These calculated values have been blurred a little, so none is exact.

What does approximate HSE give for the interfacial segregation energy (Si bulk reference) of interstitial bromine at the interface of germanium grown on (111)-oriented silicon (incorporated dose: 1.95x10^14 at/cm2) (remark: another sort of site lies lower)? about -0.49 eV.
This section concerns carbon occupying the nitrogen site at the boundary between the In<sub>0.25</sub>Ga<sub>0.75</sub>N layer and the underlying GaN(0001) (incorporated dose: 2.85x10^14 at/cm2), whose E<sub>seg</sub> (relative to bulk In<sub>0.25</sub>Ga<sub>0.75</sub>N) in approximate r²SCAN is -0.03 eV.
The approximate HSE data give the interfacial segregation energy (Ge bulk reference) for interstitial copper at the interface of GaAs grown on (110)-oriented germanium (incorporated dose: 1.46x10^14 at/cm2) (remark: another sort of site lies lower) as 0.04 eV.
For the interfacial segregation energy (Si bulk reference) of the Ge/Si(110) heterojunction with Zn on an interfacial Ge or Si site (incorporated dose: 0.8x10^14 at/cm2), approximate r²SCAN yields -0.88 eV.
The approximate HSE value of the E<sub>seg</sub> (relative to bulk GaAs) for Cu_i at the Al<sub>0.25</sub>Ga<sub>0.75</sub>As/GaAs(001) heterointerface (incorporated dose: 1.56x10^14 at/cm2) is about -0.06 eV.
Going by approximate r²SCAN, the interfacial segregation energy (Si bulk reference) for Cu as an interstitial at the interface of Ge on Si(111) (1.95×10¹⁴ per cm²) (remark: another sort of site lies lower) should be about 0.01 eV.
With approximate HSE, the interfacial segregation energy (Ge bulk reference) for Sn in place of Ge or Si at the interface of Ge on Si(111) (1.95×10¹⁴ per cm²) is -0.1 eV.
Approximate HSE | Ga in place of Ge or Si at the interface of Si0.75Ge0.25 on Si(001) (1.69×10¹⁴ per cm²) (remark: the alloy is an ordered stand-in) | interfacial segregation energy (Si bulk reference) | about -0.2 eV
At the approximate HSE level, the interfacial segregation energy (Ge bulk reference) for the Ge/Si(001) heterojunction with Pb on an interfacial Ge or Si site (incorporated dose: 1.69x10^14 at/cm2) is about -0.1 eV.
The approximate r²SCAN functional places the E<sub>seg</sub> (relative to bulk Si<sub>0.5</sub>Ge<sub>0.5</sub>) for interstitial chlorine at the interface of Si<sub>0.5</sub>Ge<sub>0.5</sub> grown on (001)-oriented silicon (incorporated dose: 1.69x10^14 at/cm2) (remark: the alloy is an ordered stand-in) at -0.08 eV.
Method: approximate r²SCAN; property: E<sub>seg</sub> (relative to bulk Si<sub>0.5</sub>Ge<sub>0.5</sub>); structure: Si<sub>0.5</sub>Ge<sub>0.5</sub> on (110) Si with Te substitution for either Ge or Si at the interface (incorporated dose: 0.6x10^14 at/cm2) (remark: the alloy is an ordered stand-in); value: about 0.08 eV.
When N in place of Ge or Si at the interface of Si on Si0.75Ge0.25(001) (1.66×10¹⁴ per cm²) (remark: another sort of site lies lower; the alloy is an ordered stand-in; a nearly equal site gives another shift) is treated with approximate HSE, the interfacial segregation energy (Si bulk reference) is -0.18 eV.
Approximate HSE E<sub>seg</sub> (relative to bulk Si<sub>0.5</sub>Ge<sub>0.5</sub>) for interstitial copper at the interface of Si<sub>0.5</sub>Ge<sub>0.5</sub> grown on (001)-oriented germanium (incorporated dose: 1.55x10^14 at/cm2) (remark: another sort of site lies lower; the alloy is an ordered stand-in): 0.0 eV.
Note that the approximate r²SCAN E<sub>seg</sub> (relative to bulk InP) for substitutional S on the As or P site at the In<sub>0.5</sub>Ga<sub>0.5</sub>As/InP(001) heterointerface (incorporated dose: 1.43x10^14 at/cm2) is about -0.07 eV.
